Estimates for ideal, clean interfaces

{"compound": "P63/mcm Y5Si3(10-10) on Fd-3m LiZn(100)", "method": "ML-estimated r2SCAN+rVV10", "W_sep [J/m^2]": 1.7}
{"compound": "BaAg5(0001) covered by Nb5Si3(101)", "method": "ML-estimated r2SCAN+rVV10", "W_sep [J/m^2]": 2.31}
{"compound": "SrBi2O4(100) covered by AgInS2(101)", "method": "ML-estimated r2SCAN+rVV10", "W_sep [J/m^2]": 0.42}
{"compound": "ferroelectric orthorhombic HfO2(110) covered by ZrSi(001)", "method": "ML-estimated r2SCAN+rVV10", "remark": "this method failed a lab check: work of separation", "W_sep [J/m^2]": 2.19}
{"compound": "PdSe2(001) covered by Nb(110)", "method": "ML-estimated r2SCAN+rVV10", "remark": "this method failed a lab check: work of separation", "W_sep [J/m^2]": 2.85}
{"compound": "I-4 Ni3P(100) on I4/mcm Ir3Si(110)", "method": "ML-estimated r2SCAN+rVV10", "W_sep [J/m^2]": 4.11}
{"compound": "Ni2B(101) covered by LiZn(100)", "method": "ML-estimated r2SCAN+rVV10", "W_sep [J/m^2]": 2.89}
{"compound": "RuAs2(010) covered by Mo2C(101)", "method": "ML-estimated r2SCAN+rVV10", "remark": "this method failed a lab check: work of separation", "W_sep [J/m^2]": 2.68}